Q: What does ML-r²SCAN+U give for Mg1 Mn2 O6 Sr1 in I$\bar{4}$2m, No. 121?
A: The m$_{h}$* is 3.7 m₀.